## CuNb3O8 (P21/c), N on O's site
ML-DFT-HSE06 results
remark: further charges may be stable
acceptor ionization energy (0/1-): 0.12 eV

## LiCuCO₃ (P2₁/c), interstitial H (Hᵢ)
ML-r2SCAN with HSE06 band edges results
remark: further charges may be stable
acceptor ionization energy (0/1-): 1.60 eV

## Ni₅(BO₃)₃F (P1̄), F-site Se (Se(F))
ML-r2SCAN with HSE06 band edges results
remark: further charges may be stable
acceptor ionization energy (0/1-): 2.22 eV

## FrIO3 (R3m), Fr vacancy
ML-DFT-HSE06 results
remark: further charges may be stable
acceptor ionization energy (0/1-): 0.60 eV

## BaP₁₀ (Cmc2₁), P-site Ge (Ge(P))
ML-r2SCAN with HSE06 band edges results
remark: further charges may be stable
acceptor ionization energy (0/1-): 0.79 eV

## TlFe2S3 (P21/m), interstitial H
ML-DD-RSH-CAM results
remark: further charges may be stable
acceptor ionization energy (0/1-): 1.94 eV

## GeAs₂Te₄ (R3̄m), Te-site N (N(Te))
ML-r2SCAN+rVV10 with HSE06 band edges results
remark: further charges may be stable
acceptor ionization energy (0/1-): 0.00 eV

## GaP (gallium phosphide) (F4̄3m), P-site O (O(P))
ML-DD-RSH-CAM results
remark: further charges may be stable
acceptor ionization energy (0/1-): 1.67 eV

## Ca₂Ge₃O₈ (C2/m), Ge-site Al (Al(Ge))
ML-DFT-HSE06 results
remark: further charges may be stable
acceptor ionization energy (0/1-): 1.01 eV

## Ag2CdGeSe4 (I-42m), Ag vacancy
ML-r2SCAN+rVV10 with HSE06 band edges results
remark: further charges may be stable
acceptor ionization energy (0/1-): 0.05 eV

## InNbS₃ (Pnma), Nb-site W (W(Nb))
ML-r2SCAN with HSE06 band edges results
remark: further charges may be stable
acceptor ionization energy (0/1-): 0.63 eV

## Rb₂Se₂ (P6̄2m), Se-site N (N(Se))
ML-r2SCAN+rVV10 with HSE06 band edges results
remark: further charges may be stable
acceptor ionization energy (0/1-): 1.88 eV

## Si₄Li₂O₉ (P2₁/c), Li-site Cr (Cr(Li))
ML-DFT-HSE06 results
remark: further charges may be stable
acceptor ionization energy (0/1-): 6.36 eV

## Li₆RuH₈ (Fm3̄m), Ru vacancy defect (Vac(Ru))
ML-DFT-HSE06 results
remark: further charges may be stable
acceptor ionization energy (0/1-): 2.44 eV

## ZrO₂ (zirconium dioxide) (P2₁/c), Zr-site Sn (Sn(Zr))
ML-DFT-HSE06 results
remark: further charges may be stable
acceptor ionization energy (0/1-): 4.36 eV

## Na₂CdGeSe₄ (I4̄2m), Ge-site Al (Al(Ge))
ML-r2SCAN+rVV10 with HSE06 band edges results
remark: further charges may be stable
acceptor ionization energy (0/1-): 0.48 eV

## Pt4Se9 (Pca21), As on Se's site
ML-DFT-HSE06 results
remark: further charges may be stable
acceptor ionization energy (0/1-): 0.15 eV

## alpha-pentalithium aluminate, Al-site Mg (Mg(Al))
ML-DFT-HSE06 results
remark: further charges may be stable
acceptor ionization energy (0/1-): 1.38 eV

## CaLa₂Mg₃Be₃S₁₀ (P2₁/c), S-site N (N(S))
ML-DFT-HSE06 results
remark: further charges may be stable
acceptor ionization energy (0/1-): 0.46 eV

## BaF2 (Fm-3m), K on Ba's site
ML-r2SCAN with HSE06 band edges results
remark: further charges may be stable
acceptor ionization energy (0/1-): 2.40 eV

## BiScS₃ (P2₁/m), Bi-site Pb (Pb(Bi))
ML-r2SCAN+rVV10 with HSE06 band edges results
remark: further charges may be stable
acceptor ionization energy (0/1-): 0.22 eV

## BiCu2O4 (I-4), O vacancy
ML-DFT-HSE06 results
remark: further charges may be stable
acceptor ionization energy (0/1-): 0.84 eV

## K₂FeNp₃O₁₂ (P1), Fe-site Mg (Mg(Fe))
ML-r2SCAN with HSE06 band edges results
remark: further charges may be stable
acceptor ionization energy (0/1-): 1.12 eV

## CaWO₄ (calcium tungstate) (I4₁/a), interstitial H (Hᵢ)
ML-DFT-HSE06 results
remark: further charges may be stable
acceptor ionization energy (0/1-): 4.70 eV